Machine-learning estimates for possibly hypothetical materials (not first-principles results):

With ML-r²SCAN, we obtain for Sr2PdCu2 (space group C2/m) a crystal binding energy relative to isolated atoms of 3.35 eV per atom.
With ML-r²SCAN, we obtain for Pt8AlGe7 (space group Pm) a crystal binding energy relative to isolated atoms of 5.31 eV per atom.
With ML-r2SCAN and HSE06, we obtain for In3YO6 (space group R-3) an integrated intensity of the strongest infrared absorption band of 2310 km/mol.
With ML-r²SCAN, we obtain for AlIn (space group P63/mmc) an imaginary part of the dielectric constant at a wavelength of 633 nm of 16.5.
With ML-r²SCAN, we obtain for Co4SnTe3 (space group P63/mmc) an atomic volume of 18.5 Å3/atom.
Calculations on Ag2In2TeS3 (space group C2) with ML-r²SCAN yield a hydrostatic d coefficient magnitude of 0.59 pC/N.
With ML-r2SCAN+U, we obtain for KEuMn2O6 (space group Cc) a theoretical density of 5.51 g cm⁻³.
Calculations on Tm3Au4Al4 (space group R3c) with ML-r²SCAN yield a wavelength of the reflectance dip of 468 nm.
Calculations on RbFe3S5 (space group C2/m) with ML-r2SCAN shifted to the HSE06 gap yield a limiting efficiency of a 0.5-micrometre-thick solar cell based on the direct absorption spectrum of 16.1 %.
Calculations on ZnAl4O7 (space group C2/c) with ML-r²SCAN yield a phonon free energy Fph(200 K) of 79.7 meV/atom.
Calculations on CoAl5Zn4 (space group P4/mmm) with ML-r²SCAN yield a ρ·λ of 12.2 ×10⁻¹⁶ Ω m².
Calculations on Mg2ZnCd3O6 (space group Cm) with ML-r2SCAN+rVV10 yield a phonon free energy Fph(600 K) of -74 meV/atom.